Learned estimates of DFT results

Task: estimate the ML-r2SCAN result for SrCa7MgCu3O12 (P3m1, No. 156).
Answer: isotropic average of the lattice thermal conductivity tensor at 300 K without isotopic disorder (phonon Boltzmann equation, r2SCAN meta-GGA) 4.2 W/m·K